Q: What does ML-DD-r2SCANH with spin-orbit coupling give for Be1 N4 Si2 Zn1 (I-4)?
A: The DD-r²SCANH direct–fundamental gap difference Eg,dir − Eg is 0.107 eV.

Q: What does ML-DD-r2SCANH with spin-orbit coupling give for Au1 Hg2 Na2 S5 Se2 Si2 (P-1)?
A: The DD-r²SCANH direct–fundamental gap difference Eg,dir − Eg is 0.203 eV.

Q: What does ML-DD-r2SCANH with spin-orbit coupling give for Ca1 Cu1 O3 (P63cm)?
A: The DD-r²SCANH direct–fundamental gap difference Eg,dir − Eg is 0.046 eV.

Task: estimate the ML-DD-r2SCANH with spin-orbit coupling result for K2 S1 Se3 Zn1 Zr1 (Cm).
Answer: DD-r²SCANH direct–fundamental gap difference Eg,dir − Eg 0.010 eV